- TaSO₅ in P1: ML-r²SCAN+rVV10 shifted to the HSE06 gap α at 589 nm (direct transitions only) 0 per μm
- K5OBrCl2 in Imm2: ML-r²SCAN+rVV10 shifted to the HSE06 gap α at 589 nm (direct transitions only) 0 per μm
- WAs₂Se₄S₂ in P3m1: ML-r²SCAN+rVV10 shifted to the HSE06 gap α at 589 nm (direct transitions only) 18 per μm
- Cu₂B₃N₃H₃I₂ in Cmc2₁: ML-r²SCAN shifted to the HSE06 gap α at 589 nm (direct transitions only) 2 per μm
- C₄H₁₄Cl₂I₂ in P2₁/c: ML-r²SCAN+rVV10 shifted to the HSE06 gap α at 589 nm (direct transitions only) 0 per μm
- Na₈SnSb₄ in Fd3̄m: ML-r²SCAN+rVV10 shifted to the HSE06 gap α at 589 nm (direct transitions only) 12 per μm
- (PH₄)₂NbF₅ in Pnma: ML-r²SCAN+U+rVV10 shifted to the HSE06 gap α at 589 nm (direct transitions only) 0 per μm
- KH2I in Pmmn: ML-r²SCAN shifted to the HSE06 gap + SOC α at 589 nm (direct transitions only) 0 per μm
- BiSc₃(FeO₃)₄ in R32: ML-r²SCAN shifted to the HSE06 gap α at 589 nm (direct transitions only) 0 per μm
- C16H10ZnP6S2 in P-1: ML-r²SCAN+rVV10 shifted to the HSE06 gap α at 589 nm (direct transitions only) 0 per μm
- Fe₂(TeO₃)I₂ in P2₁/m: ML-r²SCAN+U+rVV10 shifted to the HSE06 gap α at 589 nm (direct transitions only) 0 per μm
- CaAgYS₃ in P2₁/m: ML-r²SCAN shifted to the HSE06 gap α at 589 nm (direct transitions only) 0 per μm